Properties predicted by machine learning for real and hypothetical materials (not first-principles results).

Calculations on PdO2 [Fd-3m] with ML-r2SCAN yield a hole effective mass of 4.9 mₑ.

With ML-r2SCAN, we obtain for K2NaThF7 [P-43m] a hole effective mass of 10.4 mₑ.

With ML-r2SCAN+rVV10, we obtain for Rb4YNp3S8 [R-3m] a hole effective mass of 1.08 mₑ.

Calculations on Ba3La2Rh2Ti3O15 [Cmmm] with ML-r2SCAN+U yield a hole effective mass of 3.3 mₑ.